# A fitted model's guesses for possibly hypothetical materials

formula & space group & system & theory & remark & result \\
\hline
CsHgBr$_3$ & Pnma & (100) face, from the bulk band edges & ML-r2SCAN+rVV10 & - & IP 6.5 eV \\
Sr$_4$Hf$_3$TiGe$_4$O$_{20}$ & C2/c & F dopant on an O site, in the growth regime where the defect forms most readily & ML-r2SCAN with HSE06 band edges & further charges may be stable & defect formation enthalpy with the Fermi energy at midgap -0.2 eV \\
CsBaCd6I6Br15 & C2 & - & ML-r2SCANh & without LO-TO splitting & ω$_{max}$(Γ) 206 1/cm \\
C$_{12}$H$_{10}$Dy$_2$O$_{16}$ & I4$_1$/a & - & ML-r2SCAN+rVV10 & - & heat of formation -1.2 eV/atom \\
H$_{13}$C$_{18}$SeS & P-1 & (01-2) face & ML-r²SCAN & - & γ$_{surf}$ 0.1 J m-2 \\
Ni(111)/YB$_6$(111) (calcium hexaboride type) interface & - & - & ML-r2SCAN+rVV10 & this method failed a lab check & work of separation (WoS) 3.0 J m-2 \\
MgTi$_2$O$_2$(NbO$_4$)$_2$ & P2$_1$/c & H interstitial defect & ML-HSE06 & further charges may be stable & (+/0) charge transition level above the VBM 3.9 eV \\
RbBr4F & C2/c & - & ML-r2SCAN+rVV10 & - & electron effective mass 1.0 m₀ \\